Machine-learning estimates, not calculations

monoclinic HfO2, interstitial Co atoms [+3] / ML-predicted HSE06 / migration barrier 3.72 eV
Ge, Co_Ge–V_Ge pair carrying total charge 0, diamond-cubic / ML-HSE06 / migration barrier 0.85 eV
SiGe [F-43m], Sn(i)(+1), ordered zinc-blende / ML-r2SCAN / long-range migration barrier 1.42 eV
BeO [P63mc], Y(Be) diffusing via V(Be) carrying total charge -1, wurtzite / ML-HSE06 / energy barrier for diffusion (excluding formation) 3.1 eV
AlAs [F-43m], +3 state of P on the As site paired with a As vacancy, zinc-blende / ML-predicted r2SCAN / migration barrier 2.11 eV
YF3 [Pnma], migration of interstitial Au, orthorhombic, charge +3 / estimated r2SCAN / energy barrier for diffusion (excluding formation) 1.94 eV
SnO2 [P42/mnm], C migration by the interstitial mechanism, rutile, charge -2 / surrogate HSE06 / long-range migration barrier 1.6 eV
bixbyite Sc2O3, 0 state of interstitial Pt / surrogate r2SCAN / migration energy 1.55 eV